Estimated by a model fitted to DFT

- 4H-SiC in P63mc, Ti on Si's site next to interstitial Mn: ML-estimated HSE binding energy of the complex (positive if bound) for neutral pair from neutral constituents 0.87 eV
- monoclinic HfO2 in P21/c, La on Hf's site next to interstitial O: estimated HSE (remark: shallow levels aren't counted) (1-/3-) CTL above the VBM 2.69 eV